Surrogate-model predictions

formula & method & remark & work of separation [J/m²] \\
\hline
hexagonal YGa$_2$ (10$\bar{1}$1) on a hexagonal Zr (0001) substrate & surrogate r²SCAN+rVV10 & - & 2.9 \\
hexagonal LaBr$_3$ (10$\bar{1}$0) on an α-B$_6$O (0001) substrate & surrogate r²SCAN+rVV10 & - & 0.5 \\
cubic TmMg (100) on an AlB2-type YSi$_2$ (10$\bar{1}$0) substrate & surrogate r²SCAN+rVV10 & - & 2.9 \\
orthorhombic Pd$_3$Te$_2$ (021) on a fcc Cu (111) substrate & surrogate r²SCAN+rVV10 & - & 2.1 \\
F-43m ZnTe(111)B on Fm-3m PbS(111) & surrogate r²SCAN+rVV10 & - & 0.6 \\
L12 HfIr$_3$ (100) on an orthorhombic BiInO$_3$ (100) substrate & surrogate r²SCAN+rVV10 & this method failed a lab check: work of separation & 2.7 \\
cubic V$_3$Sn (111) on a cubic Li$_2$Te (111) substrate & surrogate r²SCAN+rVV10 & this method failed a lab check: work of separation & 1 \\
hexagonal Na$_3$Sb (0001) on a rhombohedral Bi$_2$Te$_3$ (0001) substrate & surrogate r²SCAN+rVV10 & - & 0.5 \\
cubic CrN (100) on a tetragonal InPS$_4$ (100) substrate & surrogate r²SCAN+rVV10 & - & 0.5 \\
Sr (111)/HfO$_2$ (001) (tetragonal zirconia structure) stack & surrogate r²SCAN+rVV10 & this method failed a lab check: a work of adhesion's change between two substrates & 1.3 \\
cubic KBr (100) on a trigonal CaSb$_2$O$_6$ (10$\bar{1}$2) substrate & surrogate r²SCAN+rVV10 & - & 0.4 \\
P63/mmc InSe(0001) on P-3m1 Ge2As2Te5(0001) & surrogate r²SCAN+rVV10 & - & 0.3 \\
P63/mcm Zr5Si3(0001) on P-6m2 TaN(11-20) & surrogate r²SCAN+rVV10 & - & 4 \\
trigonal Li$_2$CeP$_2$ (0001) on an orthorhombic KAuO$_2$ (001) substrate & surrogate r²SCAN+rVV10 & - & 0.2 \\
Ni (001)/MgO (110) (rock salt type) stack & surrogate r²SCAN+rVV10 & this method failed a lab check: a work of adhesion's change between two substrates & 2.4 \\
Sb (0001)/Ga$_2$O$_3$ (11$\bar{2}$0) (corundum structure) stack & surrogate r²SCAN+rVV10 & this method failed a lab check: a work of adhesion's change between two substrates & 0.4 \\